Zn2Te3 [C2/c, #15], 300 K by ML-r2SCAN+rVV10 -> polycrystalline lattice thermal conductivity (100 nm grain size) 1.4 W/m-K
YMgCrF9 [P1, #1], 300 K by ML-r2SCAN+U -> polycrystalline lattice thermal conductivity (100 nm grain size) 1.5 W/m-K
Sr3Te2S [P-3m1, #164], 300 K by ML-r2SCAN+rVV10 -> polycrystalline lattice thermal conductivity (100 nm grain size) 3.2 W/m-K
K2Mg3V2Mo6O21 [P-3m1, #164], 300 K by ML-r2SCAN meta-GGA -> polycrystalline lattice thermal conductivity (100 nm grain size) 3.5 W/m-K
Na4Li2Y3BiO10 [P-1, #2], 300 K by ML-r2SCAN meta-GGA -> polycrystalline lattice thermal conductivity (100 nm grain size) 2.1 W/m-K
Cs2AgAuF6 [I4/mmm, #139], 300 K by ML-r2SCAN+rVV10 -> polycrystalline lattice thermal conductivity (100 nm grain size) 0.8 W/m-K
BaSrAg2P2 [P-3m1, #164], 300 K by ML-r2SCAN meta-GGA -> polycrystalline lattice thermal conductivity (100 nm grain size) 2.8 W/m-K
VOI3 [C2, #5], 300 K by ML-r2SCAN+rVV10 -> polycrystalline lattice thermal conductivity (100 nm grain size) 1.5 W/m-K
SrNpVO6 [P312, #149], 300 K by ML-r2SCAN meta-GGA -> polycrystalline lattice thermal conductivity (100 nm grain size) 2.2 W/m-K
BaCu3Mn4O12 [Im-3, #204], 300 K by ML-r2SCAN+U -> polycrystalline lattice thermal conductivity (100 nm grain size) 9 W/m-K
Lu3Ga5O12 garnet, 300 K by ML-r2SCAN meta-GGA -> polycrystalline lattice thermal conductivity (100 nm grain size) 3.0 W/m-K
LaAsWO6 [P-31c, #163], 300 K by ML-r2SCAN meta-GGA -> polycrystalline lattice thermal conductivity (100 nm grain size) 1.9 W/m-K
YAsS [Pnma, #62], 300 K by ML-r2SCAN+rVV10 -> polycrystalline lattice thermal conductivity (100 nm grain size) 5 W/m-K
CsGdSe2 [P63/mmc, #194], 300 K by ML-r2SCAN+rVV10 -> polycrystalline lattice thermal conductivity (100 nm grain size) 2.1 W/m-K
Zr2(CN2)N2 [P-3m1, #164], 300 K by ML-r2SCAN meta-GGA -> polycrystalline lattice thermal conductivity (100 nm grain size) 3.9 W/m-K
Ba3Sr5Mg4Sb6As2 [Ibam, #72], 300 K by ML-r2SCAN+rVV10 -> polycrystalline lattice thermal conductivity (100 nm grain size) 1.1 W/m-K